According to ML-r²SCAN, the (1 0 0) surface of BiO6SbZn2 (#225) has a surface energy σ of 0.66 J m-2.
At the ML-r2SCAN+rVV10 level, the (111) surface of Ca2HgSe3 (Cc) shows a surface energy σ of 0.47 J m-2.
According to ML-r²SCAN, the (20-23) surface of Cu3Mg (#194) has a surface energy σ of 1.35 J m-2.
According to ML-r²SCAN, the (331) surface of HfB12 (Fm-3m) has a surface energy σ of 2.76 J m-2.